Machine-learning estimates, not calculations

At the ML-estimated r2SCAN level, diffusion of interstitial Mo in zinc(II) oxide (P63mc, #186) (wurtzite, q=+2) shows a migration barrier of 1 eV.
At the ML-predicted r2SCAN level, Cu migration by the interstitial mechanism in MgO (Fm-3m) (rock-salt, charge +2) shows a migration barrier of 0.63 eV.
At the surrogate r2SCAN level, diffusion of interstitial He in trisilicon tetranitride (P63/m, #176) (β-phase, q=+2) shows a migration barrier of 0.32 eV.
According to surrogate r2SCAN, diffusion of interstitial F in titania (P42/mnm, #136) (rutile, q=-1) has a migration barrier of 0.6 eV.
At the estimated HSE06 level, Cl migration by the interstitial mechanism in Y2O3 (Ia-3) (bixbyite, charge -1) shows a migration barrier of 1.52 eV.
According to ML-estimated r2SCAN, diffusion of interstitial P in germanium oxide (P42/mnm, #136) (rutile, q=+1) has a migration barrier of 1.49 eV.
According to estimated r2SCAN, Hf migration by the interstitial mechanism in SiC (F-43m) (3C, charge +2) has a migration barrier of 1.96 eV.
According to ML-r2SCAN, diffusion of interstitial N in hafnium dioxide (Pca21, #29) (polar orthorhombic, q=+5) has a migration barrier of 1.11 eV.